Values estimated by a neural network for known or invented materials (not calculations)

single-layer HfSe2 on a ZrTe2 electrode; ML-r²SCAN+rVV10 with HSE06 band edges (remark: this method failed a lab check); Schottky barrier height for electrons 0.31 eV
orthorhombic gadolinium(III) fluoride, (010)-oriented surface, from the bulk band edges; ML-HSE06; ionization potential 10.54 eV
amorphous Sr oxynitride with 74% N; ML-r²SCAN with HSE06's shift (remark: a learned potential made the glass; this method failed a lab check); estimated Tauc gap 2.09 eV
Au2 Cu2 Ti1 in C2/m, #12; ML-r²SCAN; estimated energy band gap 0.00 eV
tetragonal ZrAl3(001) on rhombohedral RhF3(0001); ML-r²SCAN+rVV10 with HSE06 band edges (remark: this method failed a lab check); Schottky barrier height for electrons 0.88 eV
C12H21IO4 in P1; ML-r²SCAN+rVV10; electron band mass 7.4 m₀
Si0.125Ge0.875/Al0.9375Ga0.0625As on AlP0.8125Sb0.1875(001); ML-HSE06 + spin-orbit coupling (remark: this method failed a lab check); valence band offset ΔE_v (positive if lower in the second layer) 1.11 eV
hexagonal WN(0001) on top of orthorhombic ScAlN2(010) [wurtzite (10-10)]; ML-r²SCAN+rVV10 (remark: this method failed a lab check); W_sep 3.65 J/m²
As6 Cu7 Sc4 in Im-3m, #229; ML-r²SCAN; estimated energy band gap 0.00 eV
Ba9 F35 Fe3 Mn2 in P1, #1; ML-HSE06; estimated energy band gap 3.72 eV
cubic Th3P4(110) on top of cubic ZnGa2O4(110); ML-r²SCAN+rVV10 (remark: this method failed a lab check); W_sep 2.19 J/m²
Ca8 Ni1 Pt3 Zn28 in P-4m2, #115; ML-r²SCAN+rVV10; ω_p 4.13 eV
Eu3 Na2 O18 Ra3 Ru4 in Fm-3, #202; ML-r²SCAN; bulk modulus B 121 GPa
Sr in Ag at 550 K; ML-r²SCAN; ΔG_seg at grain boundaries -0.92 eV
Ge1 Mn3 Sc2 in P6_3/mmc, #194; ML-r²SCAN+rVV10; bulk modulus B 76 GPa
Sr3Co2O5Cl2 in Imm2, (103) surface; ML-r²SCAN+U; surface energy per unit area 0.73 J/m²
amorphous GeO2–Al2O3 (85.1 mol% GeO2, 14.9 mol% Al2O3); ML-r²SCAN+rVV10 (remark: a learned potential made the glass); formation energy per atom (E_form) -2.05 eV/atom
Cu2 Hg1 Pt6 in C2/m, #12; ML-r²SCAN; ω_p 4.02 eV
ordered Mg2PtIn0.5Ga0.5 in P-6m2, #187, (20-21)-oriented surface; ML-r²SCAN; E_vac − E_F 3.76 eV
zinc-blende BeTe(110) on a cubic ErAuSn(110) substrate; ML-r²SCAN+rVV10 with HSE06 band edges (remark: 4f levels left out); valence band offset ΔE_v (positive if lower in the substrate) -1.27 eV
Bi1 F1 O2 Sr1 in Cmcm, #63, antisite fluorine on the oxygen sublattice; ML-r²SCAN with HSE06 band edges (remark: further charges may be stable); (0/−) acceptor level above the valence band 3.34 eV
Sr0.5Pb0.5Hf0.75Ge0.25O3/K0.5Ag0.5Ta0.75Sb0.25O3 on BaSnO3(001); an ML model of a dielectric-dependent hybrid + spin-orbit coupling (remark: this method failed a lab check); valence band offset ΔE_v (positive if lower in the second layer) 0.65 eV
TiAl(101) on HfSiO4(100) (zircon structure); ML-r²SCAN+rVV10 (remark: this method failed a lab check); W_sep 1.21 J/m²
Ag4 Ca3 Sn7 in P-3m1, #164, (0001)-oriented surface; ML-RPBE; RPBE-calculated adsorption energy E_ads for CH3 0.86 eV